1. C4Ga3Li2Mg2N12Nb (space group P-1): ML-r²SCAN mh 2.11 m₀
2. Pbam Ru5Si3(100) on R-3m NiBr2(0001): ML-r²SCAN+rVV10 with HSE06 band edges (remark: this method failed a lab check) Schottky barrier to the conduction band 0.98 eV
3. TmZrZn3NiAu (space group P4mm): ML-r²SCAN plasma energy ħω_p 4.08 eV
4. Ba4As2O (001) (I4/mmm) covered by potassium hydride (110) (Fm-3m): ML-r²SCAN+rVV10 with HSE06 band edges VBO (KH − Ba4As2O) -2.25 eV
5. AgIn2Y6(101) surface (space group P4_2/mnm): ML-r²SCAN surface energy per unit area 1.10 J/m²
6. HfTiV4O14 (space group P-1): ML-r²SCAN+rVV10 predicted energy band gap 2.57 eV
7. AsIr3Ru2 (space group P4_2/mmc): ML-r²SCAN formation energy per atom 0.04 eV per atom
8. InSb2ScSe2Zn2(11-20) surface (space group R3m): ML-r²SCAN+rVV10 VBM depth below vacuum 4.81 eV
9. Cu2As on germanium (001): ML-r²SCAN with HSE06 band edges (remark: this method failed a lab check) Schottky barrier to the conduction band 0.52 eV
10. interface between niobium (110) and scheelite-type YLF (112): ML-r²SCAN+rVV10 (remark: this method failed a lab check) W_sep 0.74 J/m²
11. Cl8CuFe2 (space group C2/m): ML-r²SCAN+U (remark: without LO-TO splitting) highest optical phonon frequency at Γ 398 cm-1
12. BOTi2 (space group P6_3/mmc), O_i diffusion, path: the easiest: ML-r²SCAN on a learned potential's paths migration energy 1.30 eV
13. magnesium-tellurium-sulfur glass (6 at.% Mg, 20 at.% Te and 74 at.% S): ML-r²SCAN+rVV10 (remark: a learned potential made the glass) Young's modulus E 14.7 GPa
14. germanium-arsenic-selenium glass (6 at.% Ge, 14 at.% As and 80 at.% Se): ML-r²SCAN+D3 (remark: a learned potential made the glass) E_form 0.00 eV per atom
15. CoNaS2(01-15) surface (space group R-3m), from the bulk band edges: ML-HSE VBM depth below vacuum 5.28 eV
16. YSb4RhS9 (space group P-3): ML-r²SCAN and PBEsol+U optical dielectric constant 10.9
17. Ba2O12Re2W (space group P2_1/c): ML-r²SCAN optical dielectric constant 3.21
18. K3Mg2Cl2F5 (space group I4/mmm): ML-r²SCAN+U formation energy per atom -3.17 eV per atom
19. crystalline Ni3Ga on amorphous Al2O3: ML-r²SCAN (remark: a learned potential made the glass; this method failed a lab check) effective work function 4.66 eV
20. KNb3O8 (space group P21/c): ML-r²SCAN+U, with HSE06's ε∞ ε(0) 22.7
21. Al2Ba3Pd5Si5 (space group P1): ML-r²SCAN formation energy per atom -0.68 eV per atom
22. a-HfO2–crystalline CdZrN2 interface: ML-r²SCAN (remark: a learned potential made the glass; this method failed a lab check) effective work function 4.02 eV
23. niobium disulfide contact to 1L gallium telluride: ML-r²SCAN+rVV10 unrelaxed work of separation W_sep 0.29 J/m²
24. Ca23O48PoW7Zr (space group P-1): ML-r²SCANh predicted energy band gap 2.61 eV
25. F4MgO4V3 (space group Pm): ML-r²SCAN+U shear modulus of elasticity 57 GPa
26. indium-germanium-tellurium-sulfur glass (22 at.% In, 37 at.% Ge, 27 at.% Te and 14 at.% S): ML-r²SCAN+rVV10 (remark: a learned potential made the glass) dens. 5.41 g cm⁻³
27. Ba2IrO6Pa(100) surface (space group Fm-3m), from the bulk band edges: ML-HSE VBM depth below vacuum 3.44 eV
28. CrGa9Sb8Se11 (space group R3), Ni at the Sb position: ML-HSE (remark: further charges may be stable) charge-state transition level (1−/0) referenced to the VBM 0.31 eV
29. Sc(IO3)3 (space group R-3), (14-50) surface, from the bulk band edges: ML-r²SCAN+U VBM depth below vacuum 7.53 eV
30. Hg0.5Mg0.5Se/Hg0.125Zn0.875Se0.1875Te0.8125 on InAs(110): ML-HSE06 + SOC (remark: this method failed a lab check) CBO (Hg0.125Zn0.875Se0.1875Te0.8125 − Hg0.5Mg0.5Se) 0.91 eV
31. N9Sr2W3Y (space group P1): ML-HSE06 with spin-orbit coupling where it matters, over all directions electron band mass 1.21 m₀
32. CMoN3TaY6 (space group P31m): ML-r²SCAN predicted energy band gap 0.00 eV